Please note that all values here are machine-learned estimates of the indicated method's results, not actual calculations or measurements. Some random noise has been added.

[ML-predicted HSE06] The pair dissociation energy (energy needed to split the neutral pair into isolated neutral defects) for SiGe, ordered as zinc blende (the real alloy is random) containing substitutional Br on the Ge site and Ca occupying one Si site as nearest neighbours is 3.5 eV.
ML-predicted HSE06 puts the sequential binding energy (energy with which the preformed neutral cluster holds one further neutral interstitial) for a vacancy whose nearest neighbours include one Be in silicon with one Cu atom in an interstitial position attached at about 3.4 eV.
The capture energy (drop in energy on adding one neutral interstitial to the neutral cluster) obtained with ML-predicted HSE06 for silicon containing an extra W atom between lattice sites attached to a single P4V defect is about 1.50 eV.
ML-predicted HSE06 puts the pair binding energy (neutral charge states, negative if unbound) for substitutional Mo and Al on a host lattice site in adjacent positions in the Si (Fd-3m) lattice at 0.1 eV.
Applied to germanium with an extra W atom between lattice sites sitting right next to a substitutional Al atom, ML-predicted HSE06 gives the defect binding energy (pair and separate parts all uncharged, positive means bound) as 1.7 eV.
[ML-predicted HSE06] The neutral binding energy (referenced to the two isolated neutral defects, positive if pairing is favoured) for O at a site normally held by Si in the first coordination shell of interstitial Ti in silicon is 2.16 eV.
The predicted total binding energy (fully separated minus clustered, neutral charge states throughout) for the vacancy-dopant cluster As3BeV in Ge, using ML-predicted HSE06, is 5.6 eV.
ML-predicted HSE06 puts the neutral-state binding energy for the Na_i defect with the Cr-on-Si substitution as its nearest neighbour in SiGe, ordered as zinc blende (the real alloy is random) at 1.3 eV.
For the defect-pair binding energy (all species neutral, positive for attraction) of Ti at an interstitial site and a substitutional Fe atom side by side in silicon, ML-predicted HSE06 yields 2.15 eV.
Based on ML-predicted HSE06, the pair dissociation energy (energy needed to split the neutral pair into isolated neutral defects) for one Cl atom in an interstitial position next to one W atom in place of a host Si atom in silicon is estimated at 1.0 eV.
The defect binding energy (pair and separate parts all uncharged, positive means bound) for the Ag_Si substitutional defect as a nearest neighbour of one Y atom in place of a host Si atom in Si (Fd-3m), according to ML-predicted HSE06, is about 1.94 eV.
Within ML-predicted HSE06, the neutral-interstitial binding energy for a vacant site bordered by three Mg in substitutional positions in silicon with one F atom in an interstitial position attached comes to 3.55 eV.
This section concerns Ge with the F_Ge substitutional defect sitting right next to the Ti-on-Ge substitution (remark: all defects neutral), whose defect-pair binding energy in ML-predicted HSE06 is about 2.2 eV.
For Cd occupying one Ge site next to one Li atom in an interstitial position in SiGe, the binding energy (drop in energy from two distant neutral defects to one neutral pair) expected from ML-predicted HSE06 is 1.60 eV.
In this work, the neutral binding energy (referenced to the two isolated neutral defects, positive if pairing is favoured) for an interstitial Nb atom as a nearest neighbour of one C atom in an interstitial position in SiGe, ordered as zinc blende (the real alloy is random) at the ML-predicted HSE06 level is 1.4 eV.
